Learned estimates of DFT results for possibly hypothetical materials:

Pt on Al's site in GaAl2As3 [Cc] was studied in ML-HSE (remark: further charges may be stable), where its charge-state transition level (+/0) referenced to the VBM equals 0.5 eV.